Please note that all values here are machine-learned estimates of the indicated method's results, not actual calculations or measurements. Some random noise has been added.

Result for In on Si's site next to interstitial Li in zinc-blende SiGe (F-43m, an ordered alloy), ML-predicted HSE level, binding energy (positive if they attract) (between neutral defects): 1.0 eV.
Note on the complex formed when the O interstitial joins the dopant-decorated vacancy Sn4V in α-Ge: sequential binding energy (energy with which the preformed neutral cluster holds one further neutral interstitial) with ML-predicted HSE is 1.37 eV.
ML-predicted HSE | O on Ge's site next to interstitial Pd in zinc-blende SiGe (F-43m, an ordered alloy) | binding energy (positive if they attract) (between neutral defects) | about 2.1 eV
Estimated binding energy E_b (neutral pair from neutral constituents, energy released on pairing) for bismuth on the germanium site adjacent to platinum at an interstitial site in zinc-blende SiGe (ordered alloy) (ML-predicted HSE): 0.48 eV.
The ML-predicted HSE value of the binding energy (positive if they attract) (between neutral defects) for Se on Ge's site next to interstitial Mo in diamond-cubic Ge (Fd-3m) is 1.4 eV.
The ML-predicted HSE result for the pairing energy for neutral pair from neutral constituents (positive = bound) of the Ni–Pt complex (Ni_i–Pt_i) in zinc-blende GeSi (F-43m, an ordered alloy) is about 0.9 eV.
